Output of a DFT surrogate for possibly hypothetical materials (not first-principles results):

Task: estimate the ML-r2SCAN meta-GGA result for a (101) slab of KHF2 (potassium bifluoride) (Pnnm) (from the bulk band edges).
Answer: ionization potential 8.13 eV

Q: What does ML-r2SCAN+rVV10 give for amorphous Nb52Si6S42 (at.%) (remark: a learned potential made the glass)?
A: The Young modulus is 120 GPa.

Task: estimate the ML-r2SCAN+rVV10 with HSE06 band edges result for the point defect N(As) in BAs (boron arsenide) (P63mc) (optimal growth conditions for forming the defect) (remark: further charges may be stable).
Answer: E_form (EF at midgap) 3.74 eV

Task: estimate the ML-r2SCAN meta-GGA result for Ce12Bi8IrO8 (P-6m2).
Answer: K0 69 GPa

Q: What does ML-r2SCAN+rVV10 give for Y12Sc8C15 (I-43d) (temperature: 300)?
A: The average LTC at 300 K excluding isotope scattering, from r2SCAN Boltzmann transport calculations is 3.3 W/m-K.

Task: estimate the ML-r2SCAN with HSE06's shift result for amorphous Al2O3–TiO2–In2O3 (54.5 mol% Al2O3, 34.7 mol% TiO2, 10.7 mol% In2O3) (remark: a learned potential made the glass; this method failed a lab check).
Answer: predicted Tauc optical gap 4.38 eV

Q: What does ML-HSE06 hybrid DFT give for CrAs2F (C2)?
A: The predicted band gap is 0.00 eV.

Task: estimate the ML-r2SCAN+rVV10 result for a (001)-oriented GaNbO2 surface (P21).
Answer: surface energy 0.77 J/m²

Task: estimate the ML-r2SCAN+rVV10 result for Al2SnAs2 (P21/c).
Answer: rigidity modulus 29.9 GPa

Q: What does an ML model of a learned potential give for amorphous Ge24Te15S61 (at.%)?
A: The density (d) is 3.00 g/cm³.

Q: What does ML-r2SCAN+rVV10 with HSE06 band edges give for cubic LiBr (110) on top of cubic CaF2 (110)?
A: The valence-band edge of LiBr above that of CaF2 is 3.57 eV.

Task: estimate the ML-r2SCAN+rVV10 result for the (10-10) surface of MgSi3 (P63/mmc).
Answer: surface energy 0.74 J/m²

Q: What does ML-r2SCAN+rVV10 with HSE06 band edges give for Fm-3m PbS(111) on P-3m1 MgAl2C2(0001)?
A: The valence-band edge of PbS above that of MgAl2C2 is 0.14 eV.

Task: estimate the ML-r2SCAN meta-GGA result for NiIr6Zn5 (Immm).
Answer: rigidity modulus 94 GPa

Q: What does ML-r2SCAN meta-GGA give for the (110) surface of MgCd3Te4 (P-43m) (from the bulk band edges)?
A: The ionization potential is 5.72 eV.

Task: estimate the ML-r2SCAN meta-GGA result for Zr4RhSi (P4/mcc).
Answer: ρ(300 K) 120 uOhm cm

Task: estimate the ML-r2SCAN+rVV10 result for a bilayer of CrCuP2Se6 (remark: this method failed a lab check).
Answer: work of adhesion 0.274 J/m²

Q: What does ML-r2SCAN meta-GGA give for Na2ScInO4 (P2/m)?
A: The rigidity modulus is 68 GPa.

Task: estimate the ML-r2SCAN+rVV10 result for amorphous Ti61Cu39 oxide (remark: a learned potential made the glass).
Answer: Young modulus 108 GPa

Q: What does ML-r2SCAN+rVV10 give for La5Sb4F (I4)?
A: The rigidity modulus is 30.7 GPa.

Task: estimate the ML-r2SCAN meta-GGA result for Na4Ti5O12 (C2/m).
Answer: optical permittivity ε_opt 4.20

Q: What does ML-r2SCAN+rVV10 give for the (121) surface of Ce2TeS4 (I4/m)?
A: The ionization potential is 5.13 eV.

Task: estimate the ML-r2SCANh result for Na2MgO4 (I41/amd) (remark: without LO-TO splitting).
Answer: highest Γ-point phonon frequency 932 cm-1

Q: What does ML-r2SCAN meta-GGA give for Li4SrBi2 (R-3m)?
A: The predicted band gap is 0.92 eV.